A fitted model's guesses for known or invented materials (not calculations)

[ML-r²SCAN with HSE06 band edges] YRh–CdSe(10-10) interface (remark: this method failed a lab check): electron barrier = -0.4 eV
[ML-DFT (r2SCAN)] LaY2W2N7 [Cmc2_1, no. 36], (0 1 0) surface: ionization potential = 5.3 eV
[ML-DFT (r2SCAN)] Ho2TeO2 [Immm, no. 71]: static permittivity = 18
[ML-DFT (r2SCAN)] MgZr4Cu3Au4 [P6_3/mmc, no. 194]: resistivity at 300 K = 84 μΩ cm
[ML-r²SCAN with HSE06 band edges] ScNi2Ga on Si(111) (remark: this method failed a lab check): electron barrier = 0.3 eV
[ML-DFT (r2SCAN)] amorphous Zn0.79W0.11Ga0.1O1.27 (remark: a learned potential made the glass): static dielectric constant = 14
[an ML model of a dielectric-dependent hybrid + spin-orbit coupling] Ba0.5Ca0.5TiO3/SrZr0.75Ti0.25O3 on BaZr0.75Sn0.25O3(001) (remark: this method failed a lab check): hole barrier from the first layer into the second = 0.6 eV
[ML-hybrid DFT (HSE06)] ordered Mg0.75Zn0.25O [P2_1/c, no. 14]: predicted band gap = 4.9 eV
[ML-DFT (r2SCAN)] BaYN4 [C2]: bulk modulus = 78 GPa
[an ML model of the study of adsorption in HSE06+D4 (starting from r²SCAN+rVV10's structures)] EuTh2GeSi4 [Amm2, no. 38], (0 1 0) surface: adsorption energy of S by HSE06+D4 = -2.3 eV
[ML-DFT (r2SCAN)] amorphous Si0.41K0.37P0.22O1.555 (remark: a learned potential made the glass): static dielectric constant = 5.7
[ML-DFT (r2SCAN)] Y9Al3N2 [P-3m1, no. 164], (0001) surface: work function = 3.5 eV